neodymium protactinium oxide (NdPaO4) (space group #123), (110) surface plane; ML-r2SCAN (remark: 4f levels left out); ionization energy 5.8 eV
cesium iron fluoride (Cs4Fe3F10) (space group #64), (001) surface plane, from the bulk band edges; ML-HSE06; ionization energy 4.2 eV
lithium lanthanum actinium sulfide (Li3LaAc2S6) (space group #12); ML-r2SCAN+rVV10; electron effective mass 0.6 electron masses
InBO3 (10-11) [R-3c] grown on AlInAs2 (100) [P-4m2] [zincblende (110)]; ML-r2SCAN+rVV10 with HSE06 band edges; valence offset (film less substrate) -3.3 eV
Zr2SiAsSe2 (space group Pmmm); ML-r2SCAN; bulk modulus 99 GPa
amorphous Te49Sr30Si21 oxide; ML-r2SCAN+rVV10 (remark: a learned potential made the glass); formation energy -2.1 eV/atom
Ti2MoSF12 (space group #61); ML-r2SCAN+U; predicted band gap 2.4 eV
Si0.58Y0.42O1.79 glass; ML-r2SCAN (remark: a learned potential made the glass); formation energy -3.3 eV/atom
La4AlSn8 intermetallic (space group #25), (100) surface plane; ML-r2SCAN; work function 3.7 eV
Cs4Cd3Zn3Ge2Se12 (space group C2); ML-r2SCAN; formation energy -0.9 eV per atom
amorphous Mg62As33Ti5 oxide; an ML model of a learned potential; density 3.5 g/cm³
strontium palladium gallium antimonide (Sr2Pd4Ga3Sb) (space group #115); ML-r2SCAN; predicted band gap 0.0 eV